Machine-learning estimates, not calculations

Crystal & Functional & Remark & Separation work [J/m^2] \\
\hline
Fm-3m YH2(111) on Fm-3m K2SiF6(111) & estimated r2SCAN+rVV10 & this method failed a lab check: work of separation & 0.17 \\
HoTl(110)/Nb$_{3}$Au(100) stack & estimated r2SCAN+rVV10 & - & 2.99 \\
Au(100)/HfPdSn(100) stack & estimated r2SCAN+rVV10 & this method failed a lab check: work of separation & 2.86 \\
BaSi$_{2}$O$_{5}$(100)/TlSbTe$_{2}$(0001) stack & estimated r2SCAN+rVV10 & - & 0.63 \\